Machine-learning estimates, not calculations

Within surrogate r²SCAN+rVV10, niobium phosphide (101) (I4₁md) deposited on tungsten carbide (10-10) (P-6m2) is found to have a work of separation of 3.45 J/m².
LuIr₂(110) (Fd-3m) deposited on cobalt monosilicide (110) (P2₁3) was studied in surrogate r²SCAN+rVV10, where its work of separation equals 4.42 J/m².
Within surrogate r²SCAN+rVV10, I-43m Ca4Al6O13(100) on I-42d AgInTe2(001) is found to have a work of separation of 0.59 J/m².
tantalum nitride (11-20) (P-62m) deposited on sodium chloride (100) (Fm-3m) was studied in surrogate r²SCAN+rVV10 (remark: this method failed a lab check: work of separation), where its work of separation equals 0.28 J/m².
MgCu₂(100) (Fd-3m) deposited on SmRh(100) (Pm-3m) was studied in surrogate r²SCAN+rVV10, where its work of separation equals 3.56 J/m².
Pm-3m TiRu(110) on Fd-3m Pd13Te3(100) was studied in surrogate r²SCAN+rVV10, where its work of separation equals 4.04 J/m².
Ti₅Al₂C₃(0001) (R-3m) deposited on tantalum diantimonide (001) (C2/m) was studied in surrogate r²SCAN+rVV10, where its work of separation equals 3.91 J/m².
Within surrogate r²SCAN+rVV10, titanium aluminide (101) (P4/mmm) deposited on dicobalt boride (101) (I4/mcm) is found to have a work of separation of 4.76 J/m².
Within surrogate r²SCAN+rVV10, CaAg(001) (Cmcm) deposited on titanium diantimonide (110) (I4/mcm) is found to have a work of separation of 1.58 J/m².
Within surrogate r²SCAN+rVV10, gold(001) in contact with scandium nitride (001) (remark: this method failed its lab check) is found to have a work of separation of 1.39 J/m².
Ca₄As₂O(001) (I4/mmm) deposited on YCuS₂(100) (Pnma) was studied in surrogate r²SCAN+rVV10, where its work of separation equals 0.46 J/m².
Pm-3m TiRu(100) on Im-3m W(110) was studied in surrogate r²SCAN+rVV10, where its work of separation equals 5.3 J/m².
Fm-3m Ag(100) on Pm-3m TaIr3(100) was studied in surrogate r²SCAN+rVV10, where its work of separation equals 3.51 J/m².
V₃Sb(111) (Pm-3n) deposited on indium bismuthide (001) (P4/nmm) was studied in surrogate r²SCAN+rVV10, where its work of separation equals 2.34 J/m².
titanium disilicide (001) (Cmcm) deposited on Bi₄Te₃(10-11) (R-3m) was studied in surrogate r²SCAN+rVV10 (remark: this method failed a lab check: work of separation), where its work of separation equals 1.16 J/m².
Cu₂CdSiTe₄(110) (I-42m) deposited on lanthanum yttrium oxide (001) (Pnma) was studied in surrogate r²SCAN+rVV10, where its work of separation equals 0.94 J/m².
P6/mmm TiB2(0001) on Pnma CaTiO3(001) was studied in surrogate r²SCAN+rVV10 (remark: this method failed a lab check: work of separation), where its work of separation equals 2.92 J/m².
tantalum(100) (Im-3m) deposited on Co₂FeAl(111) (Fm-3m) was studied in surrogate r²SCAN+rVV10, where its work of separation equals 5.47 J/m².
trivanadium silicide (110) (Pm-3n) deposited on Ca₄Bi₂O(001) (I4/mmm) was studied in surrogate r²SCAN+rVV10 (remark: this method failed a lab check: work of separation), where its work of separation equals 1.42 J/m².
Within surrogate r²SCAN+rVV10, nickel ditelluride (0001) (P-3m1) deposited on magnesium cyanamide (01-12) (R-3m) (remark: this method failed a lab check: work of separation) is found to have a work of separation of 0.35 J/m².
calcium(100) (Fm-3m) deposited on titanium disilicide (010) (Cmcm) was studied in surrogate r²SCAN+rVV10, where its work of separation equals 2.16 J/m².
CoGa(110) (Pm-3m) deposited on SrMg(100) (Pm-3m) was studied in surrogate r²SCAN+rVV10, where its work of separation equals 2.26 J/m².
lanthanum copper oxyselenide (102) (P4/nmm) deposited on copper(I) iodide (110) (F-43m) was studied in surrogate r²SCAN+rVV10, where its work of separation equals 0.57 J/m².
Within surrogate r²SCAN+rVV10, YGe(111) (Cmcm) deposited on titanium hydride (112) (I4/mmm) is found to have a work of separation of 1.69 J/m².